Properties predicted by machine learning (not simulated directly):

| formula | symmetry | theory | remark | estimated band gap Eg [eV] |
|---|---|---|---|---|
| Zn2CaO3 | #44 | ML-hybrid DFT (HSE06) | - | 3.09 |
| winstanleyite (titanium tellurite) | - | ML-HSEsol | - | 4.10 |
| Sm3LaGe3Te3S9 | #9 | ML-hybrid DFT (HSE06) | 4f levels left out | 2.22 |
| GaSr2I3Br2 | #58 | ML-hybrid DFT (HSE06) | - | 3.93 |